ML estimates for possibly hypothetical materials.

We ran ML-r2SCAN and r2SCAN+rVV10 on HoKTe4 (space group No. 125) and found that its low-frequency dielectric constant is 12.7. We ran ML-r2SCAN+U on Cu2HfO4 (space group I41/a) and found that its bulk modulus B0 is 209 GPa. When Zn3AsTe2 (space group No. 167) is calculated with ML-r2SCAN+rVV10, the plasma energy ħω_p is 3.16 eV. We ran ML-hybrid DFT (HSE06) on La2NH3 (space group No. 224) and found that its predicted energy gap is 1.13 eV. When CuNi5Te (space group No. 123) is calculated with ML-hybrid DFT (HSE06), the predicted energy gap is 0.00 eV. When ScLu3Sb4O16 (space group No. 8) is calculated with ML-DFT (r2SCAN), the electron band mass is 0.42 m0. When glassy silicon lanthanum aluminum tantalum oxynitride (Si0.3La0.28Al0.22Ta0.2O1.392N0.306) is calculated with ML-r2SCAN+rVV10 (remark: a learned potential made the glass), the Young's modulus is 97 GPa. When TaTiBaRbO6 (space group No. 156) is calculated with ML-DFT (r2SCAN), the electronic part of the relative permittivity (εel) is 4.96. When a germanium vacancy (V_Ge) in RbLa3GeS7 (space group No. 173) is calculated with ML-hybrid DFT (HSE06) (remark: further charges may be stable), the (0/+1) thermodynamic transition level above the valence band edge is 1.47 eV. When a (001) slab of Au4Ge3P5 (space group No. 1) is calculated with ML-DFT (r2SCAN), the work function φ is 5.01 eV. When KBa2LaPd4 (space group P21/m) is calculated with ML-DFT (r2SCAN), the E_form is -0.54 eV per atom. When AgYTeSe (space group No. 35) is calculated with ML-r2SCAN+rVV10, the predicted energy gap is 1.05 eV. We ran ML-r2SCAN+U and HSE06 on Ca6ZnNiO8 (space group P4/mmm) and found that its low-frequency dielectric constant is 23.5. We ran ML-r2SCAN+rVV10 with HSE06 band edges on single-layer PtSe2/Zn(10-10) (remark: this method failed a lab check) and found that its n-type Schottky barrier is 0.74 eV. When the rhombohedral Bi(0001)/monoclinic Cu2GeSe3(010) contact is calculated with ML-r2SCAN+rVV10 with HSE06 band edges (remark: this method failed a lab check), the n-type Schottky barrier is 0.01 eV. We ran ML-r2SCAN+rVV10 on amorphous Zn47In44Ga9 oxide (remark: a learned potential made the glass) and found that its density (d) is 6.22 g cm⁻³. We ran ML-r2SCAN+rVV10 with HSE06 band edges on yttrium on the gallium site (Y_Ga) in GaYSe3 (space group No. 160) (growth conditions most conducive to defect formation) (remark: further charges may be stable) and found that its formation energy with the Fermi level at midgap is 0.49 eV. When mercury at the yttrium position (Hg_Y) in CuYS2 (space group No. 62) (growth conditions most conducive to defect formation) is calculated with ML-r2SCAN with HSE06 band edges (remark: further charges may be stable), the formation energy with the Fermi level at midgap is 0.46 eV. We ran ML-hybrid DFT (HSE06) on Al2Ge2S7 (space group No. 187) and found that its predicted energy gap is 2.17 eV. We ran ML-DFT (r2SCAN) on GaPt5Mn2 (space group No. 55) and found that its E_form is -0.66 eV per atom. When MgVGa3RuO10 (space group F222) is calculated with ML-DFT (r2SCAN), the mh* is 6.1 m0. When aluminum at the germanium position (Al_Ge) in CdAg2GeSe4 (space group No. 121) is calculated with ML-DD-RSH-CAM (remark: further charges may be stable), the (-1/0) thermodynamic transition level above the valence band edge is 0.10 eV. When the D8m W5Si3(101)/tetragonal BiOF(001) contact is calculated with ML-r2SCAN+rVV10 with HSE06 band edges (remark: this method failed a lab check), the n-type Schottky barrier is 0.63 eV. We ran ML-DFT (r2SCAN) on melt-quenched amorphous Ti0.66Si0.2Cu0.14 (remark: a learned potential made the glass) and found that its E_form is -0.27 eV per atom.